Learned estimates of DFT results for possibly hypothetical materials (not calculations).

When the (1 3 1) facet of Ta3Te4 [#12] is calculated with ML-r2SCAN, the E_vac − EF is 4.37 eV. When the (114) surface of Ge4Cu3Si [I4/mmm] is calculated with ML-r2SCAN, the E_vac − EF is 4.62 eV. We ran ML-r2SCAN on the (1 2 1) facet of Cu3Sn [#59] and found that its E_vac − EF is 4.59 eV. When the (10-12) facet of Ca3Ni5 [#194] is calculated with ML-r2SCAN, the E_vac − EF is 2.81 eV.